Approximate values from a learned model for real and hypothetical materials

We ran ML-r²SCAN+U on Zr and Zn on each other's sites in ZnZr2O4 (I41/amd) (charge: 0) and found that its energy cost of swapping two nearby atoms is 2.4 eV.
When B₄Be₃C₂Li₃Sc₂ (I4/mmm, no. 139) is calculated with ML-r²SCAN, quasi-harmonic to first order, the average linear CTE at 300 K (r2SCAN) is 12 ×10⁻⁶ K⁻¹.
We ran ML-r²SCAN+U on CaMg2VF8 (Cmmm) and found that its bulk modulus B0 is 95 GPa.
We ran ML-HSE06+SOC on the interface of Al₀.₅₆₂₅Ga₀.₄₃₇₅As₀.₁₈₇₅P₀.₈₁₂₅ with MgS on a (001) Al₀.₂₅Ga₀.₇₅As substrate (remark: this method failed a lab check) and found that its electron barrier from Al₀.₅₆₂₅Ga₀.₄₃₇₅As₀.₁₈₇₅P₀.₈₁₂₅ into MgS is 0.5 eV.
When the S self-interstitial (Sᵢ) in La₂O₂S (I4/mmm, no. 139) (in the growth environment that most promotes this defect) is calculated with ML-r²SCAN with HSE06 band edges (remark: further charges may be stable), the E_form (EF at midgap) is 1.7 eV.
We ran ML-r²SCAN+rVV10 with HSE06 band edges on a rhombohedral Cr₂O₃(0001)/trigonal SrZn₂As₂(101̄1) junction and found that its hole barrier from Cr₂O₃ into SrZn₂As₂ is -2.8 eV.
When a (311) slab of K₂NpHfO₆ (potassium neptunium hafnium oxide) (Fm3̄m, no. 225) is calculated with ML-r2SCAN, the γ_surf is 1.2 J/m².
When AlIn₂Mo₃SnTe₄ (Cmmm, no. 65) is calculated with ML-r²SCAN+rVV10, the estimated bandgap energy is 0.0 eV.